| crystal | theory | remark | φ<sub>Bn</sub> [eV] |
|---|---|---|---|
| SrPo(100) contacted by WC(10-11) | ML-r2SCAN+rVV10 with HSE06 band edges | this method failed a lab check | 0.52 |
| LaTaO<sub>4</sub>(100) contacted by Pa(101) | ML-r2SCAN+rVV10 with HSE06 band edges | this method failed a lab check | 0.26 |
| BeS(110) contacted by Al(100) | ML-r2SCAN+rVV10 with HSE06 band edges | this method failed a lab check | 1.37 |
| As<sub>2</sub>Te<sub>3</sub>(100) contacted by β-W(100) | ML-r2SCAN+rVV10 with HSE06 band edges | this method failed a lab check | 0.31 |
| CuGaSe<sub>2</sub>(110) contacted by MnAl(101) | ML-r2SCAN+rVV10 with HSE06 band edges | this method failed a lab check | 0.20 |
| Sr<sub>3</sub>As<sub>4</sub>(010) contacted by ScRh<sub>3</sub>(100) | ML-r2SCAN+rVV10 with HSE06 band edges | this method failed a lab check | 0.44 |
| P63/mmc Ru(0001) on Pna21 BeSiN2(010) | ML-r2SCAN+rVV10 with HSE06 band edges | this method failed a lab check | 3.58 |
| Fd-3m MgCu2(110) on P21/m HfS3(001) | ML-r2SCAN+rVV10 with HSE06 band edges | this method failed a lab check | 0.21 |
| Sr<sub>3</sub>BiN(110) contacted by Nb<sub>5</sub>Se<sub>4</sub>(110) | ML-r2SCAN+rVV10 with HSE06 band edges | this method failed a lab check | 0.74 |
| triclinic HfZrO<sub>4</sub>(101) [baddeleyite (-101)] contacted by Hf<sub>3</sub>Ge<sub>2</sub>(110) | ML-r2SCAN+rVV10 with HSE06 band edges | this method failed a lab check | 0.89 |
| R-3m Ti8C5(0001) on Pnnm FeAs2(010) | ML-r2SCAN+rVV10 with HSE06 band edges | this method failed a lab check | 0.33 |
| CdCN<sub>2</sub>(01-12) contacted by Fe<sub>3</sub>Al(110) | ML-r2SCAN+rVV10 with HSE06 band edges | this method failed a lab check | 1.69 |
| AlN(11-20) contacted by Ni<sub>3</sub>Se<sub>2</sub>(10-11) | ML-r2SCAN+rVV10 with HSE06 band edges | this method failed a lab check | 3.07 |
| P6422 TaSi2(0001) on I4/mmm KAgO(110), fit 2 | ML-r2SCAN+rVV10 with HSE06 band edges | this method failed a lab check | 0.47 |
| ScAlN<sub>2</sub>(100) [wurtzite (11-20)] contacted by CuTe(001) | ML-r2SCAN+rVV10 with HSE06 band edges | this method failed a lab check | 3.45 |
| PbSe(110) contacted by WN(10-10) | ML-r2SCAN+rVV10 with HSE06 band edges | this method failed a lab check | 0.02 |